Estimates, from a fitted model

# ML-estimated average atomic volume [Å³ per atom]; ML-estimated formation energy [eV atom⁻¹]; ML-estimated bulk modulus [GPa]
BPr₃Sn: 27.1 -0.54 59
K₄O₁₄Zr₃: 14.66 -2.1 57
H₁₂Ir₄NO₁₃P: 8.77 -1.0 61
Ba2Y(FeO2)3: 14.39 -2.5 103
Cr₀.₀₄Ba₀.₉₆NaF₂.₈O₀.₁: 15.84 -3.6 53
CeGe₃Mn (P6₃/mmc, no. 194): 18.99 -0.54 82
Sr3Er2B4S12 (Pna21): 20.8 -1.5 47.4
B2Cu2Se7: 20.4 -0.19 34.4
B₃GeHLiNaO₈: 10.20 -2.3 52
SrH₆C₆SO₆: 10.79 -0.9 22.6
Cs₄Fe₃H₁₀: 17.63 -0.18 19.0
BaHgSe₄Sn (Ama2, no. 40): 31.0 -1.0 27.7
FeH₂C₂NClF₃: 13.63 -1.0 16.7
Ba₂Rb: 70.2 0.00 5.8
Cl₄NbO₁₅S₄Ti₈: 16.20 -2.6 53
Ca₄HfO₆: 13.56 -3.5 114
Y2Sn: 28.2 -0.73 63
Y₀.₉₅V₀.₀₅Te₃: 29.5 -1.0 45.5
Br₃CuK: 28.3 -1.1 15.2
C₅ClH₄O₅RuS: 13.95 -0.59 10.9
Al₅Rb₃Tl: 30.5 -0.10 28.8
KAl5Ga5: 20.3 -0.12 58
HgPSO3F7: 14.42 -2.1 18.7
B₁₀Co₂₉Ho₃Si₄ (P4/nmm, no. 129): 10.63 -0.41 211
V2Ag2H2O7 (Fddd): 11.82 -1.5 52
H5NaS4Cl2O12: 13.64 -1.2 15.5
Ag₂Cd₃O₁₂Se₄: 15.04 -1.0 47.8
SbH9C3SeCl4: 15.08 -0.30 9.8
IrNO₉P₃Rb₃: 16.33 -2.1 36.6
B₂BiKO₆Rb₂: 16.45 -2.1 37.5
ErMoO4F: 14.35 -3.0 87
BFe₁₄Mg₂: 12.39 -0.01 136